Predictions of a model fitted to DFT:

Calculations on amorphous silicon-boron-nitrogen (37 at.% Si, 6 at.% B and 57 at.% N, 2.603 g/cm3) with ML-r²SCAN (remark: a learned potential made the glass) yield a low-frequency dielectric constant of 6.75.

Calculations on Th4As5S3 [R32, No. 155] with ML-r²SCAN yield a plasma energy of 3.41 eV.

Calculations on the (010) surface of MnWO4 [Cmcm] (from the bulk band edges) with ML-r2SCAN+U yield a valence band maximum below the vacuum level of 7.17 eV.

With ML-r2SCAN+rVV10, we obtain for a-Sn0.58Te0.28Ge0.07Se0.07 (remark: a learned potential made the glass) an E-modulus of 33.0 GPa.